These calculated values have been blurred a little, so none is exact

We ran approximate HSE06 hybrid DFT on a pair made of an O substitutional on N and an As substitutional on N in wurtzite GaN (P63mc) and found that its binding energy (positive if they attract) (As_N(+1) + O_N(+1) → As_N–O_N(+2)) is -0.34 eV. When a pair made of a Zr substitutional on In and a Si substitutional on In in bixbyite In2O3 (Ia-3) is calculated with approximate HSE06 hybrid DFT, the binding energy (positive if they attract) (between neutral defects) is -0.33 eV. When La on Hf's site next to La on Hf's site in monoclinic HfO2 (P21/c) is calculated with approximate HSE06 hybrid DFT (remark: the host may rearrange around La_Hf–La_Hf(0)), the transition level above valence band (0/-2) is 1.33 eV. We ran approximate HSE06 hybrid DFT on a pair made of a S substitutional on N and a Be substitutional on Al in w-AlN and found that its binding energy (positive if they attract) (between neutral defects) is 5.87 eV. We ran approximate HSE06 hybrid DFT on Mg on Si's site next to a vacancy of O in α-quartz SiO2 (P3221) (remark: the host may rearrange around Mg_Si–v_O(+2); a lower state of Mg_Si–v_O(+2) may be missing; Mg_Si–v_O(+2) may not be converged) and found that its transition level above valence band (+2/+1) is 0.83 eV. We ran approximate HSE06 hybrid DFT on Nb on Zr's site next to a vacancy of O in monoclinic ZrO2 (P21/c) and found that its binding energy (positive if they attract) (Nb_Zr(0) + v_O(+1) → Nb_Zr–v_O(+1)) is 0.56 eV. We ran approximate HSE06 hybrid DFT on a pair made of an O substitutional on C and an Al substitutional on Si in 3C-SiC (remark: Al_Si(0) may not be converged) and found that its binding energy (positive if they attract) (Fermi level at the valence band's top) is 1.78 eV. When migration of the Se_{P}–V_{P} pair in cubic InP (F-43m) (zinc-blende, net charge 0) is calculated with approximate r2SCAN meta-GGA, the migration barrier (in all three dimensions) is 2.16 eV. When Na on Zn's site next to a vacancy of S in zinc-blende ZnS (F-43m) is calculated with approximate HSE06 hybrid DFT, the binding energy (positive if they attract) (between neutral defects) is 2.88 eV. We ran approximate r2SCAN meta-GGA on Fe migration by the interstitial mechanism in CdTe (F-43m) (zinc-blende, charge +2, unpaired electrons: 4) (remark: The search reached its limit of time before it had tried every likely hop, so a lower path is likelier than usual) and found that its migration barrier (in all three dimensions) is 0.18 eV. When a pair made of the H interstitial and a Hf substitutional on Al in sapphire (Al2O3) is calculated with approximate HSE06 hybrid DFT, the binding energy (positive if they attract) (between neutral defects) is 3.41 eV. When a pair made of the O vacancy and a Cu substitutional on Zn in wurtzite ZnO is calculated with approximate HSE06 hybrid DFT, the binding energy (positive if they attract) (Cu_Zn(0) + v_O(0) + e⁻ → Cu_Zn–v_O(-1)) is 0.86 eV. We ran approximate HSE06 hybrid DFT on a pair made of an In substitutional on Ga and As on the Ga site in zinc blende GaAs and found that its binding energy (positive if they attract) (Fermi level at the conduction band's bottom) is 0.1 eV. When a pair made of a Sr substitutional on Hf and a N substitutional on O in monoclinic HfZrO4 (Pc) (alloy with ordered site occupancy) is calculated with approximate HSE06 hybrid DFT (remark: the host may rearrange around N_O–Sr_Hf(+6); N_O–Sr_Hf(+6) may not be converged; the host may rearrange around N_O(+5); N_O(+5) may not be converged; the host may rearrange around Sr_Hf(+1)), the binding energy (positive if they attract) (N_O(+5) + Sr_Hf(+1) → N_O–Sr_Hf(+6)) is 0.49 eV. When vanadium diffusing interstitially in tetragonal SrTiO3 (I4/mcm) (tetragonal, net charge +5) is calculated with approximate r2SCAN meta-GGA, the migration barrier (in all three dimensions) is 2.67 eV. We ran approximate HSE06 hybrid DFT on a pair made of a native Si interstitial and Au at a substitutional site in c-Si (remark: Au_Si–Si_i(+1) has rearranged away from the named sites) and found that its binding energy (positive if they attract) (Au_Si(-1) + Si_i(+2) → Au_Si–Si_i(+1)) is 3.23 eV. When a pair made of a N substitutional on O and a F substitutional on O in bixbyite Y2O3 is calculated with approximate HSE06 hybrid DFT, the binding energy (positive if they attract) (F_O(+1) + N_O(+2) → F_O–N_O(+3)) is -0.77 eV. We ran approximate HSE06 hybrid DFT on a pair made of a N substitutional on Se and a Li substitutional on Zn in zinc blende ZnSe and found that its binding energy (positive if they attract) (Li_Zn(-1) + N_Se(-1) → Li_Zn–N_Se(-2)) is -0.77 eV. We ran approximate HSE06 hybrid DFT on Ge on C's site next to P on C's site in C (Fd-3m) and found that its binding energy (positive if they attract) (Ge_C(0) + P_C(+1) → Ge_C–P_C(+1)) is -2.19 eV. We ran approximate r2SCAN meta-GGA on Zr diffusing interstitially in tetragonal InGaAs2 (P-4m2) (ordered zinc-blende, doubly positive) and found that its migration barrier (within the (0 0 1) plane) is 0.75 eV. When a pair made of the H interstitial and the Ti vacancy in rutile TiO2 (P42/mnm) is calculated with approximate HSE06 hybrid DFT (remark: sensitive to the host's soft mode), the binding energy (positive if they attract) (Fermi level at mid-gap) is 0.71 eV. We ran approximate HSE06 hybrid DFT on a pair made of the Mo vacancy and a Nb substitutional on Mo in 2H-MoS2 and found that its binding energy (positive if they attract) (Nb_Mo(-1) + v_Mo(-1) → Nb_Mo–v_Mo(-2)) is -0.24 eV.